Machine-learning estimates for materials that may not exist.

ML-HSE run on TaTl₃Rh₃F₁₇ (tantalum thallium rhodium fluoride) [P1, no. 1] finished: birefringence δ = 0.046
ML-r²SCAN run on intermetallic Ni₅Pt₄Cu₄ [I4/m, no. 87] finished: vl = 4.75 km/s